Machine-learning estimates, not calculations

Formula	Method	Interfacial work of separation [J/m²]
P-6m2 MoP(10-10) on P6/mmm MgB2(10-11)	estimated r2SCAN+rVV10	2.2